Compound & Method & Remark & Estimated Tauc gap [eV] \\
\hline
non-crystalline Si$_{0.41}$Al$_{0.32}$Y$_{0.15}$Zr$_{0.12}$O$_{1.28}$N$_{0.32}$ & ML-r2SCAN with HSE06's shift & a learned potential made the glass; this method failed a lab check & 4.5 \\
amorphous Sb31As18Ge8S43 & ML-r2SCAN with HSE06's shift & a learned potential made the glass; this method failed a lab check & 1.1 \\
non-crystalline (SiO$_2$)$_{0.88}$(MgO)$_{0.12}$ & ML-r2SCAN with HSE06's shift & a learned potential made the glass; this method failed a lab check & 7.1 \\
non-crystalline Ge$_4$Te$_{20}$Se$_{76}$ (at.%) & ML-r2SCAN with HSE06's shift & a learned potential made the glass; this method failed a lab check & 1.1 \\
amorphous W82Hf18 oxynitride with 25% N & ML-r2SCAN with HSE06's shift & a learned potential made the glass; this method failed a lab check & 3.3 \\
non-crystalline TiO$_2$–HfO$_2$–ZrO$_2$ (71 mol% TiO$_2$, 19 mol% HfO$_2$, 10 mol% ZrO$_2$) & ML-r2SCAN with HSE06's shift & a learned potential made the glass; this method failed a lab check & 4.1 \\
non-crystalline (Al$_2$O$_3$)$_{0.724}$(ZrO$_2$)$_{0.241}$(TiO$_2$)$_{0.034}$ & ML-r2SCAN with HSE06's shift & a learned potential made the glass; this method failed a lab check & 4.9 \\
amorphous Ta48Al28Ge24 oxide & ML-r2SCAN with HSE06's shift & a learned potential made the glass; this method failed a lab check & 5.0 \\
non-crystalline Si$_{0.49}$Ba$_{0.33}$B$_{0.18}$O$_{0.56}$N$_{0.68}$ & ML-r2SCAN with HSE06's shift & a learned potential made the glass; this method failed a lab check & 4.2 \\
non-crystalline (SiO$_2$)$_{0.802}$(Ta$_2$O$_5$)$_{0.163}$(HfO$_2$)$_{0.035}$ & ML-r2SCAN with HSE06's shift & a learned potential made the glass; this method failed a lab check & 5.3 \\
amorphous Si69Sr31 oxide & ML-r2SCAN with HSE06's shift & a learned potential made the glass; this method failed a lab check & 6.3 \\
non-crystalline (Al$_2$O$_3$)$_{0.379}$(MgO)$_{0.441}$(SiO$_2$)$_{0.179}$ & ML-r2SCAN with HSE06's shift & a learned potential made the glass; this method failed a lab check & 5.3 \\
non-crystalline (ZrO$_2$)$_{0.575}$(SiO$_2$)$_{0.32}$(Nb$_2$O$_5$)$_{0.105}$ & ML-r2SCAN with HSE06's shift & a learned potential made the glass; this method failed a lab check & 4.6 \\
non-crystalline W$_{28}$Si$_{17}$Sb$_{32}$Se$_{23}$ (at.%) & ML-r2SCAN with HSE06's shift & a learned potential made the glass; this method failed a lab check & 1.4 \\
non-crystalline (CaO)$_{0.58}$(TiO$_2$)$_{0.16}$(HfO$_2$)$_{0.15}$(SiO$_2$)$_{0.11}$ & ML-r2SCAN with HSE06's shift & a learned potential made the glass; this method failed a lab check & 4.8 \\
amorphous Si57B27Al16 oxide & ML-r2SCAN with HSE06's shift & a learned potential made the glass; this method failed a lab check & 7.4 \\